Estimated by a model fitted to DFT

I-4m2 KGa3(112) on Fm-3m KCl(100) by ML-r2SCAN+rVV10 => work of separation (WoS) 0.31 J/m^2